Estimates, from a fitted model

# ML-estimated band gap [eV]; ML-estimated coefficient of thermal conductivity [W/(m K)]; ML-estimated melting point T_m [K]; ML-estimated enthalpy of formation [eV per atom]; ML-estimated atomic volume [Å³/atom]
BaCuNO<sub>7</sub>Sb<sub>2</sub>: 2.5 2.12 1330 -1.6 13.77
Be<sub>0.85</sub>Cd<sub>0.15</sub>Te: 2.7 8.9 1544 -0.45 23.7
TbAl<sub>3</sub>(BiO<sub>3</sub>)<sub>4</sub>: 3.5 1.53 1482 -2.4 13.08
K0.95Cs0.05InSn2S6: 2.2 1.26 1045 -0.78 25.9
KZnPSe<sub>3.2</sub>S<sub>0.8</sub>: 2.7 0.95 891 -0.75 27.4
RbSrPO<sub>4</sub>: 7.4 1.60 1595 -3.0 14.86
Al<sub>0.71</sub>In<sub>0.29</sub>P: 2.4 17.0 1798 -0.63 21.8
Lu<sub>8</sub>Cr<sub>0.6</sub>N<sub>2.4</sub>ClO<sub>25</sub>: 3.3 2.45 1350 -2.4 13.21
hexagonal SmH<sub>3</sub> (space group P-3c1): 2.5 5.2 1338 -0.61 10.36
BaAl<sub>4</sub>PbO<sub>8</sub>: 4.8 2.20 1847 -3.1 14.42
Sm<sub>2</sub>O<sub>2.94</sub>S<sub>0.06</sub>: 4.8 2.86 2442 -3.8 15.61
Ca<sub>3</sub>Bi<sub>4</sub>O<sub>12</sub>: 2.2 2.21 1539 -1.8 14.24
Cs<sub>2</sub>AgBiBr<sub>5.87</sub>I<sub>0.13</sub>: 2.2 0.333 817 -1.3 36.4
TlCuAuS3: 1.0 0.74 834 -0.21 21.7
C<sub>0.6</sub>Ba<sub>2.4</sub>H<sub>7</sub>O<sub>5</sub>N: 4.6 1.09 832 -1.6 12.07
Ir<sub>2</sub>Si<sub>3</sub>S<sub>3</sub>: 1.4 23.4 1748 -0.74 16.55
Cs3NaFe2W4O17: 2.5 1.61 1279 -2.2 16.56
Zn2In2Se5: 2.0 2.01 1252 -0.69 25.5
Tb<sub>2</sub>Si<sub>0.75</sub>Sn<sub>0.25</sub>S<sub>5</sub>: 2.4 1.14 1596 -1.8 21.2
CoBTe3: 0.53 3.03 1029 -0.12 22.1
Cu<sub>0.1</sub>O<sub>0.9</sub>: 2.7 3.18 327 -0.03 14.09
CsTaS<sub>3</sub>: 1.2 0.80 1264 -1.3 27.7
EuTe<sub>0.6</sub>Se<sub>0.245</sub>S<sub>0.05</sub>O<sub>0.105</sub>: 1.7 1.21 1781 -2.1 31.4
CsSn<sub>0.23</sub>Ge<sub>0.77</sub>Br<sub>3</sub>: 2.3 0.401 692 -1.3 36.5